Estimated by a model fitted to DFT

Compound & Theory & Remark & Work of separation [J/m²] \\
\hline
film of wurtz-stannite Cu$_{2}$CdSiSe$_{4}$(010) on tetragonal Bi$_{2}$O$_{2}$Se(101) & ML-r²SCAN+rVV10 & - & 0.39 \\
film of antifluorite Ir$_{2}$P(100) on orthorhombic BaI$_{2}$(100) & ML-r²SCAN+rVV10 & this method failed a lab check: work of separation & 0.73 \\
film of bcc Na(110) on cubic YB$_{6}$(110) & ML-r²SCAN+rVV10 & - & 1.64 \\
film of hexagonal V$_{2}$AlC(0001) on orthorhombic AlInN$_{2}$(010) [wurtzite (10-10)] & ML-r²SCAN+rVV10 & this method failed a lab check: work of separation & 3.3 \\
film of orthorhombic OsAs$_{2}$(101) on tetragonal PrOI(001) & ML-r²SCAN+rVV10 & - & 0.32 \\
film of hexagonal Nb$_{3}$Se$_{4}$(10$\bar{1}$0) on fcc Cu(100) & ML-r²SCAN+rVV10 & - & 1.61 \\
film of cubic Si(100) on orthorhombic Bi$_{2}$SiO$_{5}$(100) & ML-r²SCAN+rVV10 & - & 3.12 \\
film of hexagonal VP(10$\bar{1}$0) on wurtz-stannite AgCd$_{2}$GaS$_{4}$(100) & ML-r²SCAN+rVV10 & this method failed a lab check: work of separation & 0.78 \\
film of orthorhombic Mo$_{2}$C(111) on trigonal SiTe$_{2}$(01$\bar{1}$1) & ML-r²SCAN+rVV10 & - & 3.02 \\
film of chalcopyrite MgGeP$_{2}$(001) on rhombohedral NaTmS$_{2}$(10$\bar{1}$4) & ML-r²SCAN+rVV10 & - & 0.87 \\
film of orthorhombic Y$_{3}$TaO$_{7}$(110) on orthorhombic MgSiN$_{2}$(100) & ML-r²SCAN+rVV10 & - & 1.77 \\
film of tetragonal TaO$_{2}$(110) on bcc W(100) & ML-r²SCAN+rVV10 & - & 2.79 \\
film of rock-salt KI(110) on monoclinic MgWO$_{4}$(010) & ML-r²SCAN+rVV10 & - & 0.31 \\
Fd-3m LaNi2(111) on P-421c Pd4Se(100) & ML-r²SCAN+rVV10 & - & 3.71 \\
film of CsCl-type SmRh(100) on tetragonal TaMoN(001) & ML-r²SCAN+rVV10 & - & 2.76 \\
Pm-3m Sr3SnO(100) on Fm-3m SrO(100) & ML-r²SCAN+rVV10 & this method failed a lab check: work of separation & 1.14 \\
film of cubic CuI(110) on tetragonal ZnSnAs$_{2}$(101) & ML-r²SCAN+rVV10 & - & 0.46 \\
film of cubic NiAl(110) on cubic LaPd$_{3}$(100) & ML-r²SCAN+rVV10 & - & 3.44 \\
W(110)/FeB-type TiB(210) & ML-r²SCAN+rVV10 & this method has passed no lab check, and failed one on pairs that react & 5.01 \\
film of C15 ZrW$_{2}$(110) on cubic Si(110) & ML-r²SCAN+rVV10 & this method failed a lab check: work of separation & 4.73 \\
film of cubic LaCd(111) on rhombohedral Al$_{2}$O$_{3}$(0001) & ML-r²SCAN+rVV10 & this method failed a lab check: work of separation & 2.04 \\
film of tetragonal InBi(001) on orthorhombic TiSi(110) & ML-r²SCAN+rVV10 & - & 1.12 \\
film of cubic DyH$_{2}$(111) on NaTl-type LiGa(100) & ML-r²SCAN+rVV10 & - & 1.4 \\
film of cubic Ca$_{3}$SnO(110) on orthorhombic FeP$_{2}$(010) & ML-r²SCAN+rVV10 & - & 1.42 \\
P-3m1 Ni2In3(10-10) on Im-3m Mo(110) & ML-r²SCAN+rVV10 & - & 3.42 \\
film of hexagonal ScB$_{2}$(10$\bar{1}$1) on marcasite-type NiSb$_{2}$(010) & ML-r²SCAN+rVV10 & - & 1.55 \\
film of tetragonal Ta$_{3}$B$_{2}$(100) on cubic NbC(100) & ML-r²SCAN+rVV10 & - & 4.47 \\
film of cubic Ni$_{3}$Ge(110) on orthorhombic GeAsSe(001) & ML-r²SCAN+rVV10 & this method failed a lab check: work of separation & 2.06 \\
film of fcc Cu(100) on hexagonal SrPd$_{5}$(0001) & ML-r²SCAN+rVV10 & - & 3.53 \\
I4/m Nb5Se4(110) on Pbcn W2C(111) & ML-r²SCAN+rVV10 & - & 2.6 \\
film of tetragonal BaTiO$_{3}$(110) on cubic Rb$_{2}$SnCl$_{6}$(110) & ML-r²SCAN+rVV10 & - & 0.37 \\
I41/amd TaBO4(100) on Cmcm KCuO2(110) & ML-r²SCAN+rVV10 & - & 0.46 \\